Estimates for ideal, clean interfaces

## Pm-3m Ti3AlC(111) on R-3 CaPtF6(01-12)
ML-estimated r2SCAN+rVV10 results
remark: this method failed a lab check: work of separation
interfacial work of separation: 4.8 J m-2

## Pd(111)/rock salt-type TaC(001) stack
ML-estimated r2SCAN+rVV10 results
remark: this method has passed no lab check, and failed one on pairs that react
interfacial work of separation: 3.3 J m-2

## orthorhombic La$_2$TiO$_5$(100) deposited on hexagonal MoSe$_2$(0001)
ML-estimated r2SCAN+rVV10 results
interfacial work of separation: 0.4 J m-2

## hexagonal AlB$_2$(0001) deposited on post-perovskite CaPtO$_3$(110)
ML-estimated r2SCAN+rVV10 results
remark: this method failed a lab check: work of separation
interfacial work of separation: 5.3 J m-2

## tetragonal NbAs(001) deposited on rhombohedral ZnSnF$_6$(11$\bar{2}$0)
ML-estimated r2SCAN+rVV10 results
remark: this method failed a lab check: work of separation
interfacial work of separation: 1.9 J m-2

## hexagonal Hf$_2$S(0001) deposited on tetragonal CuInSe$_2$(101)
ML-estimated r2SCAN+rVV10 results
remark: this method failed a lab check: work of separation
interfacial work of separation: 3 J m-2

## rhombohedral Sb$_2$Te$_3$(0001) deposited on rhombohedral YOF(0001)
ML-estimated r2SCAN+rVV10 results
interfacial work of separation: 0.2 J m-2

## hexagonal Nb$_4$AlC$_3$(0001) deposited on rhombohedral MgPdF$_6$(11$\bar{2}$0)
ML-estimated r2SCAN+rVV10 results
remark: this method failed a lab check: work of separation
interfacial work of separation: 5.2 J m-2

## Pm-3m Pd3Sn(100) on Fdd2 PtF4(010)
ML-estimated r2SCAN+rVV10 results
remark: this method failed a lab check: work of separation
interfacial work of separation: 1.6 J m-2

## L12 CuAu$_3$(100) deposited on tetragonal Cu$_2$HgGeS$_4$(001)
ML-estimated r2SCAN+rVV10 results
remark: this method failed a lab check: work of separation
interfacial work of separation: 1.3 J m-2

## cubic PbTiO$_3$(110) deposited on chalcopyrite MgGeP$_2$(110)
ML-estimated r2SCAN+rVV10 results
interfacial work of separation: 1.5 J m-2

## kagome CoSn(20$\bar{2}$1) deposited on fcc Cu(100)
ML-estimated r2SCAN+rVV10 results
interfacial work of separation: 2.8 J m-2